Estimates from a network trained on simulations for possibly hypothetical materials:

When a neutral Ga vacancy in Ga2PdAg7 (P4/m) (Ga-rich limit) is calculated with ML-r²SCAN, the E_f is 0.96 eV.
We ran ML-r²SCAN on a neutral vanadium vacancy in VBiSrO6 (P-31c) (V-rich limit) and found that its E_f is 12.11 eV.
We ran ML-r²SCAN on a neutral Sc vacancy in ScPt2Zn4 (P42/mnm) (Sc-rich) and found that its E_f is 3.43 eV.
We ran ML-r2SCAN+rVV10 on a neutral Bi vacancy in BiPd6Mn (P4/mmm) (Bi-rich limit) and found that its E_f is 2.87 eV.
We ran ML-r²SCAN on a neutral N vacancy in Ga2Ti6N (Fm-3m) (N-rich limit) and found that its E_f is 4.27 eV.
We ran ML-r²SCAN on a neutral O vacancy in eulytite-type Bi4Ge3O12 (O-rich limit) and found that its E_f is 3.39 eV.
When a neutral O vacancy in MoKO3 (P63/mmc) (O-rich limit) is calculated with ML-r²SCAN, the E_f is 4.58 eV.
When a neutral O vacancy in KBO2 (C2/c) (O-rich) is calculated with ML-r²SCAN, the E_f is 6.18 eV.
We ran ML-r²SCAN on a neutral Se vacancy in CsTlSe3 (Cmc21) (Se-rich) and found that its E_f is 0.48 eV.
When a neutral Sb vacancy in InRu2Sb5 (Pc) (Sb-rich limit) is calculated with ML-r²SCAN, the E_f is 2.60 eV.
We ran ML-r²SCAN on a neutral C vacancy in CoYC2 (Cc) (C-rich limit) and found that its E_f is 1.67 eV.
We ran ML-r2SCAN+rVV10 on a neutral V vacancy in V2O5 (C2/m) (V-rich) and found that its E_f is 11.51 eV.
When a neutral Bi vacancy in Sc3BBi (Pm-3m) (Bi-rich limit) is calculated with ML-r²SCAN, the E_f is 4.20 eV.
We ran ML-r²SCAN on a neutral Zn vacancy in Zn6MnZr2 (P-3m1) (Zn-rich limit) and found that its E_f is 1.22 eV.
When a neutral Al vacancy in SnAlSe (R-3m) (Al-rich limit) is calculated with ML-r2SCAN+rVV10, the E_f is 1.15 eV.
When a neutral Se vacancy in TiZr3H8Se4 (R32) (Se-rich limit) is calculated with ML-r2SCAN+rVV10, the E_f is 3.16 eV.
We ran ML-r2SCAN+rVV10 on a neutral Te vacancy in GeBi2Te4 (R3m) (Te-rich) and found that its E_f is 1.60 eV.
When a neutral O vacancy in Cr2SnO5 (Cmcm) (O-rich limit) is calculated with ML-r²SCAN, the E_f is 4.16 eV.
When a neutral Fe vacancy in BiFe2CeN (Cmcm) (Fe-rich limit) is calculated with ML-r²SCAN, the E_f is 0.23 eV.
We ran ML-r²SCAN on a neutral O vacancy in TaTiTlO5 (Pnma) (O-rich limit) and found that its E_f is 5.24 eV.
When a neutral O vacancy in Sc3ErO6 (R-3) (O-rich) is calculated with ML-r²SCAN, the E_f is 6.98 eV.
We ran ML-r2SCAN+rVV10 on a neutral Sr vacancy in TiCuSr2S5 (Cmc21) (Sr-rich limit) and found that its E_f is 6.44 eV.
When a neutral Zr vacancy in SnZr (P4/mmm) (Zr-rich limit) is calculated with ML-r²SCAN, the E_f is 1.29 eV.
We ran ML-r²SCAN on a neutral Te vacancy in TiP2TeSe5 (P4212) (Te-rich limit) and found that its E_f is 0.91 eV.
When a neutral S vacancy in Nb3V6Te2S3 (P21/m) (S-rich limit) is calculated with ML-r²SCAN, the E_f is 3.73 eV.
We ran ML-r²SCAN on a neutral O vacancy in SiGe2O6 (P63/mmc) (O-rich limit) and found that its E_f is 3.94 eV.
We ran ML-r²SCAN on a neutral C vacancy in ZnBa2C (Pnma) (C-rich limit) and found that its E_f is 0.85 eV.
We ran ML-r²SCAN on a neutral O vacancy in La2AgAlO6 (R-3) (O-rich) and found that its E_f is 1.72 eV.
When a neutral Mg vacancy in Au7Sc8Mg2Sr4 (R3m) (Mg-rich limit) is calculated with ML-r2SCAN+rVV10, the E_f is 1.22 eV.
When a neutral In vacancy in Bi2Sn8In2SO (Cm) (In-rich limit) is calculated with ML-r²SCAN, the E_f is 0.97 eV.
We ran ML-HSE06 on a neutral O vacancy in C15H14N2O5W (P21) (O-rich limit) and found that its E_f is 3.50 eV.
When a neutral Ca vacancy in K2CaTaAs3 (Pnma) (Ca-rich) is calculated with ML-r²SCAN, the E_f is 4.26 eV.